Estimated by a model fitted to DFT

With ML-estimated HSE06, we obtain for Ag on Si's site next to F on O's site in α-quartz SiO2 an energy lowering upon pairing, Ag_Si(-1) + F_O(+1) → Ag_Si–F_O(0) of 3.14 eV.
With ML-estimated r2SCAN, we obtain for Ag_int, q = +2 in InP (zinc-blende) a kinetic barrier to long-range diffusion of 0.77 eV.
Calculations on the Ba_Al-H_i pair in α-Al2O3 with ML-estimated HSE06 yield a binding energy (positive if they attract) (Ba_Al(0) + H_i(+1) → Ba_Al–H_i(+1)) of 0.8 eV.
With ML-estimated HSE06, we obtain for Ti replacing a Ga atom beside N replacing an O atom in InGaZnO4 in P2/m (an ordered alloy) (remark: shallow levels aren't counted) a transition level above valence band (+6/+5) of 0.24 eV.
With ML-HSE06, we obtain for Te-site S with an adjacent Te vacancy with charge +2 in zinc-blende ZnTe an energy barrier for diffusion (excluding formation) of 1.47 eV.
Calculations on the 1NN complex of the Sn-on-Hf substitution with Mo substituting for Hf in monoclinic HfO2 in P21/c with ML-HSE06 yield a binding energy (positive if they attract) (between neutral defects) of 0.02 eV.
With estimated HSE06, we obtain for an empty N lattice site in the first coordination shell of Sn occupying one Al site in wurtzite AlN an energy released by the reaction Sn_Al(+1) + v_N(+1) → Sn_Al–v_N(+2) of 0.47 eV.
Calculations on a nearest-neighbor pair of tin in place of one silicon atom and silicon replacing a nitrogen atom in beta-Si3N4 with ML-predicted HSE06 yield a binding energy for Si_N(+2) + Sn_Si(0) + h⁺ → Si_N–Sn_Si(+3) of 3.05 eV.
With ML-estimated HSE06, we obtain for the P_Ga-Y_In pair in CuAu-I ordered InGaAs2 in P-4m2 (an ordered alloy) a charge-conserving binding energy for P_Ga(+2) + Y_In(0) → P_Ga–Y_In(+2) of 0.08 eV.
With ML-r2SCAN, we obtain for Ti interstitial in the 0 charge state in zinc-blende CdTe a long-range migration barrier of 0.69 eV.
Calculations on the first-neighbour pair formed by substitutional B on the Ga site and the Hf_Ga substitutional defect in α-GaN with ML-HSE06 yield a binding energy of the complex formed via B_Ga(0) + Hf_Ga(+1) → B_Ga–Hf_Ga(+1) of 0.16 eV.
With surrogate HSE06, we obtain for a nearest-neighbor pair of molybdenum replacing a gallium atom and beryllium in place of one gallium atom in monoclinic Ga2O3 a binding energy (positive if they attract) (Be_Ga(-1) + Mo_Ga(+1) → Be_Ga–Mo_Ga(0)) of 0.55 eV.
Calculations on chlorine at a silicon site next to a chlorine interstitial in β-SiC with ML-HSE06 (remark: shallow levels aren't counted) yield a +2/+1 level, VBM-referenced of 1.41 eV.
With estimated HSE06, we obtain for W occupying one Hf site in the first coordination shell of substitutional Ta on the Hf site in HfZrO4 in Pc (an ordered alloy) a defect-pair binding energy for Ta_Hf(-1) + W_Hf(-3) → Ta_Hf–W_Hf(-4) of 0.21 eV.
Calculations on an interstitial Mn atom with Cr at an interstitial site as its nearest neighbour in hexagonal La2O3 with ML-predicted HSE06 yield a fixed-charge binding energy for Cr_i(-1) + Mn_i(-1) → Cr_i–Mn_i(-2) of 0.57 eV.
With ML-HSE06, we obtain for I in interstitial configuration in charge state -1 in rutile TiO2 a diffusion barrier of 1.4 eV.
Calculations on one H atom in an interstitial position and one In atom in place of a host Zn atom side by side in zinc-blende ZnS with surrogate HSE06 (remark: shallow levels aren't counted) yield a (+2/0) level measured from the valence band maximum of 1.55 eV.
With estimated HSE06, we obtain for the first-neighbour pair formed by substitutional In on the Sr site and the P_Sr substitutional defect in tetragonal SrTiO3 (remark: shallow levels aren't counted) a transition level above valence band (0/-1) of 3.33 eV.
Calculations on interstitial C next to interstitial Si in silicon with estimated HSE06 (remark: shallow levels aren't counted) yield a thermodynamic +1/0 level above the valence band of 0.57 eV.
Calculations on a complex of substitutional Li on the Si sublattice and an O_Zr substitution in zircon, ZrSiO4 with ML-estimated HSE06 (remark: shallow levels aren't counted) yield a transition level above valence band (-3/-4) of 4.51 eV.
Calculations on an interstitial Fe atom adjacent to an interstitial vanadium atom in monoclinic zirconium dioxide with surrogate HSE06 (remark: shallow levels aren't counted) yield a trap level Et − Ev (4+/3+) of 1.97 eV.
Calculations on In on O's site next to a vacancy of In in bixbyite In2O3 in Ia-3 with ML-predicted HSE06 (remark: shallow levels aren't counted) yield a ε(+5/+4) − E_V of 0.32 eV.
Calculations on As on B's site next to N on As's site in zinc-blende BAs with ML-HSE06 yield a pair binding energy for a Fermi level at the conduction band's bottom of 1.86 eV.
Calculations on Ca on the Mg site neighboring the vanadium interstitial in MgO in #225 with estimated HSE06 (remark: shallow levels aren't counted) yield a (0/+) defect level above the top of the valence band of 5.47 eV.